Surrogate-model predictions for possibly hypothetical materials (not simulated directly).

Calculations on a-Mg0.37Al0.33Si0.3O1.47 with ML-HSE06 (remark: a learned potential made the glass) yield an estimated gap with tail states of 5.23 eV.
With ML-r2SCAN+rVV10, we obtain for a ClPS(001) slab (Pnma) an ionization potential of 6.06 eV.
With ML-PBEsol, we obtain for Co5Al (Cmmm) a resistivity at 300 K of 9.3 μΩ cm.
Calculations on Se solute in Al at 400 K with ML-r2SCAN yield a free energy of segregation to grain boundaries of -0.94 eV.
With ML-r2SCAN, we obtain for amorphous SiO2/HfO2 with an oxide layer of 75% Ca and 25% Ra (remark: a learned potential made the glass; this method failed a lab check; the HfO2 is largely crystalline) a threshold shift of -0.991 V.
With ML-r2SCAN, we obtain for largely disordered BeTa/a-ZrO2, with 7 interfacial O atoms per nm² (remark: a learned potential made the glass; this method failed a lab check) an effective work function of 3.76 eV.
Calculations on Li4MnNbMo2O12 (P1) with ML-r2SCAN yield a bulk modulus of 112 GPa.
Calculations on KLuO2 (R-3m) with ML-r2SCAN yield a mean lattice thermal conductivity with one isotope of each element at 300 K by the Boltzmann equation in r2SCAN of 10.3 W/(m K).
Calculations on K2Nb2SbAuS6 (P-1) (temperature: 300) with ML-r2SCAN yield a mean lattice thermal conductivity with one isotope of each element at 300 K by the Boltzmann equation in r2SCAN of 1.35 W/(m K).
With an ML model of a dielectric-dependent hybrid+SOC, we obtain for the YSc0.25In0.75O3–PbZr0.5Hf0.5O3 heterointerface, pseudomorphic on SrZrO3(001) (remark: this method failed a lab check) an electron barrier from the first layer into the second of -1.15 eV.
Calculations on amorphous titanium yttrium aluminum oxynitride (Ti0.66Y0.21Al0.13O1.447N0.255) with ML-r2SCAN+rVV10 (remark: a learned potential made the glass) yield a density of 4.25 g/cm³.
With an ML model of a dielectric-dependent hybrid+SOC, we obtain for the CaHfO3–SrHf0.25Sn0.75O3 heterointerface, pseudomorphic on Sr0.5Pb0.5Hf0.75Ti0.25O3(001) (remark: this method failed a lab check) an electron barrier from the first layer into the second of -1.55 eV.
With ML-HSE06+SOC, we obtain for the MgZnO (Mg fraction 0.3125)–AlGaN (Al fraction 0.5) heterointerface, pseudomorphic on ZnO(0001) (remark: this method failed a lab check) a hole barrier from the first layer into the second of 0.03 eV.
With ML-r2SCAN, we obtain for KSr2IO6 (C2) a mean electron effective mass of 0.62 electron masses.
With ML-r2SCAN with HSE06's shift, we obtain for amorphous Hf47Zr22Y21Si10 oxide (remark: a learned potential made the glass; this method failed a lab check) an estimated Tauc gap of 5.42 eV.
With ML-r2SCAN+rVV10, we obtain for a-Hf0.68In0.13Ge0.11Sn0.08O1.93 (remark: a learned potential made the glass) a density of 8.35 g/cm³.
With ML-r2SCAN+rVV10, we obtain for a Pd2Bi3(11-20) slab (R-3c) a work function of 4.27 eV.
Calculations on Ti5Mn2Ni2PdPt2 (P-4m2) with ML-r2SCAN, quasi-harmonic to first order yield a mean linear thermal expansion at 300 K by r2SCAN of 10.6 10⁻⁶/K.
Calculations on the amorphous SiO2/HfO2 interface modified by an oxide layer of 75 at.% Pm and 25 at.% Ta on a cation basis with ML-r2SCAN (remark: a learned potential made the glass; this method failed a lab check; the HfO2 is largely crystalline) yield a threshold shift of -0.401 V.
With ML-r2SCAN, we obtain for Mo5Si3 on Cd2SeTe(001) an interface energy of 1.52 J/m².
Calculations on a neutral La vacancy in LaOIn (P-62m) (La-rich) with ML-r2SCAN yield a formation energy of 4.17 eV.
With ML-r2SCAN, we obtain for Er3Si5 on β-Ga2O3(-201) an interface energy of -4.09 J/m².
With ML-r2SCAN+rVV10, we obtain for La3ScS6 (P2_1/m) a bulk modulus of 74 GPa.
With ML-r2SCAN+rVV10, we obtain for TiRu(110)/trigonal Pr2O3(0001) (remark: this method failed a lab check) a work of separation of 2.06 J/m².